Sr4In2Sn3Te10 (C2); ML-r2SCAN + SOC; r2SCAN gap with SOC: 0.78 eV
monoclinic rubidium magnesium palladium oxide Rb2MgPd2O6 (C2/m); ML-r2SCAN shifted to the HSE06 gap; direct absorption coefficient at 589 nm: 0.0 per μm
triclinic ZrGe8Si15S48 (P1); ML-HSE06; normal-incidence reflectance below the band gap: 0.142
La4Au3In (Pmmm); ML-r²SCAN; lowest plasma frequency ω_p: 3.62 eV
Sr3As4 (Fdd2); ML-r2SCAN+rVV10; estimated dE_g/d ln V: 1.13 eV
CdBeS2 (I-42d); ML-DD-r2SCANH with spin-orbit coupling; lowest direct band-to-band transition energy minus band gap in DD-r2SCANH: 0.000 eV
trigonal aluminum vanadium oxide AlVO4 (P3121); ML-r²SCAN; largest longitudinal component of the piezoelectric stress tensor in any direction: 0.19 C/m2
monoclinic Mn4NSe5 (C2/m); ML-r²SCAN; real part of the relative permittivity at 633 nm: 4.6
monoclinic Ag2MgAs2S6 (C2/c); ML-r²SCAN; cohesive energy (E_coh): 3.23 eV atom⁻¹
monoclinic ordered K0.25Rb0.75MnIO6 (P21); ML-r²SCAN; ΔE to next VB (same spin): 0.004 eV
monoclinic calcium yttrium vanadium oxide Ca2YVO6 (P21/c); ML-r²SCAN; zero-point energy (ZPE): 60.4 meV per atom
monoclinic K3Mg6Sc3Mn4N14 (Cm); ML-r²SCAN; absolute spin polarisation at the Fermi level: 86.8 %